Surrogate-model predictions

Task: estimate the ML-HSE06 result for a complex of a magnesium-for-silicon substitution and a fluorine-for-silicon substitution in 4H-carborundum.
Answer: pair binding energy for F_Si^{×} + Mg_Si′′ -> (F_Si-Mg_Si)′′ (> 0 is attractive) 1.25 eV

Task: estimate the ML-estimated HSE06 result for a complex of a substitutional nickel atom and a substitutional fluorine atom in elemental silicon-I.
Answer: pair binding energy for F_Si^{×} + Ni_Si^{×} -> (F_Si-Ni_Si)^{×} (> 0 is attractive) 2.04 eV